Estimated by a model fitted to DFT

Crystal; Symmetry; Case; Theory; Migration barrier [eV]
silicon carbide; P6_3mc, hexagonal; vacancy-assisted diffusion of substitutional bismuth on silicon sites, 4H, charge state 0; ML-predicted r2SCAN meta-GGA; 5.28
gallium oxide; C2/m, monoclinic; Pt_i migration, β-phase, charge state +1; estimated r2SCAN meta-GGA; 0.56
tin monoxide; P4/nmm, tetragonal; Lu_i migration, tetragonal, charge state +3; surrogate HSE06 hybrid DFT; 1.07
boron arsenide; F-43m, cubic; vacancy-assisted diffusion of substitutional manganese on boron sites, zinc-blende, charge state +2; ML-HSE06 hybrid DFT; 3.87